Estimates for ideal, clean interfaces

ML-r2SCAN+rVV10 predicts that HfS2(0001) [P-3m1] with an Ag2O(110) [Pn-3m] overlayer has a separation work of 0.7 J/m².
ML-r2SCAN+rVV10 gives GaAs(111)B [F-43m] with a CoAl(111) [Pm-3m] overlayer (remark: this method failed a lab check: work of separation) a separation work of 3.5 J/m².
ML-r2SCAN+rVV10 gives Pm-3m Pd3Sn(110) on P-43m Cu3NbSe4(110) (remark: this method failed a lab check: work of separation) a separation work of 1.5 J/m².
ML-r2SCAN+rVV10 gives a Ca(111) coating on Pd2Si(11−21) (remark: this method has passed no lab check, and failed one on pairs that react) an ideal work of separation (W_sep) of 2.4 J/m².
ML-r2SCAN+rVV10 predicts that YNiBi(100) [F-43m] with a SrTe(100) [Fm-3m] overlayer has a separation work of 1.3 J/m².
ML-r2SCAN+rVV10 gives Si(111) [Fd-3m] with a Pd3Te2(021) [Cmcm] overlayer (remark: this method failed a lab check: work of separation) a separation work of 2.5 J/m².
ML-r2SCAN+rVV10 predicts that Co2MnSn(100) [Fm-3m] with a Pt(111) [Fm-3m] overlayer has a separation work of 4.7 J/m².
ML-r2SCAN+rVV10 gives ZrSi(001) [Cmcm] with a TaN(11-20) [P-6m2] overlayer a separation work of 4.3 J/m².
ML-r2SCAN+rVV10 gives LaFeO3(110) [Pnma] with a TiSi2(001) [Fddd] overlayer (remark: this method failed a lab check: work of separation) a separation work of 1.4 J/m².
ML-r2SCAN+rVV10 gives TaO2(100) [P42/mnm] with a Ta2Si(112) [I4/mcm] overlayer a separation work of 3.1 J/m².
ML-r2SCAN+rVV10 predicts that Ta(100) [Im-3m] with a TiAl3(001) [I4/mmm] overlayer has a separation work of 3.8 J/m².
ML-r2SCAN+rVV10 gives Hf2Si(101) [I4/mcm] with a Pd2Si(10-10) [P-62m] overlayer a separation work of 3.9 J/m².
ML-r2SCAN+rVV10 gives CoB(001) [Pnma] with a WC(10-10) [P-6m2] overlayer a separation work of 4.5 J/m².
ML-r2SCAN+rVV10 predicts that an Y(0001) coating on tetragonal zirconia-type ZrO2(101) (remark: this method failed a lab check: a work of adhesion's change between two substrates) has an ideal work of separation (W_sep) of 2.1 J/m².
ML-r2SCAN+rVV10 predicts that an Y(0001) coating on PtSi(011) (remark: this method has passed no lab check, and failed one on pairs that react) has an ideal work of separation (W_sep) of 3.5 J/m².
ML-r2SCAN+rVV10 predicts that CuRhO2(01-12) [R-3m] with an InP(110) [F-43m] overlayer has a separation work of 1.6 J/m².
ML-r2SCAN+rVV10 predicts that HfO2(001) [P42/nmc] with an Al(110) [Fm-3m] overlayer (remark: this method failed a lab check: work of separation) has a separation work of 1.2 J/m².
ML-r2SCAN+rVV10 predicts that Fd-3m Bi2Ru2O7(111) on R-3m RbLaS2(0001) (remark: this method failed a lab check: work of separation) has a separation work of 0.4 J/m².
ML-r2SCAN+rVV10 gives TiTc(100) [Pm-3m] with a Tc(10-10) [P63/mmc] overlayer a separation work of 5.4 J/m².
ML-r2SCAN+rVV10 predicts that Pm-3m LaZn(111) on R-3 CaSnO3(0001) (remark: this method failed a lab check: work of separation) has a separation work of 1.5 J/m².
ML-r2SCAN+rVV10 gives BaAgP(10-10) [P63/mmc] with a PrMg(100) [Pm-3m] overlayer (remark: this method failed a lab check: work of separation) a separation work of 1.4 J/m².
ML-r2SCAN+rVV10 predicts that Im-3m Ra(110) on Fd-3m LiGa(110) has a separation work of 1.1 J/m².